Estimated by a model fitted to DFT

Within ML-estimated HSE06, substitutional sodium on the hafnium sublattice beside carbon in place of one oxygen atom in polar orthorhombic HfO2 (space group Pca21) (remark: shallow levels aren't counted) is found to have a +1/0 level below the conduction band minimum of 2.44 eV.

Within surrogate HSE06, an extra O atom between lattice sites with P on the N sublattice as its nearest neighbour in wurtzite GaN (space group P63mc) (remark: shallow levels aren't counted) is found to have a ε(0/-2) referenced to the valence band edge of 2.67 eV.

Within ML-estimated HSE06, the K interstitial in the first coordination shell of an interstitial Co atom in 4H-SiC (remark: shallow levels aren't counted) is found to have a +3/+2 thermodynamic level (from VBM) of 0.12 eV.